Estimated by a model fitted to DFT

polar orthorhombic HfO2 (Pca21), F in place of one O atom beside substitutional As on the O sublattice | ML-estimated HSE06 | binding energy when E_F lies at the conduction band's bottom: 0.59 eV